Machine-learning estimates, not calculations

| compound | method | work of separation [J/m²] |
|---|---|---|
| Fm-3m PbS(100) on P42/ncm AuI(001) | ML-r2SCAN+rVV10 | 0.3 |
| ZrRh$_{3}$(100) on a Ta$_{2}$Ni(211) substrate | ML-r2SCAN+rVV10 | 6.2 |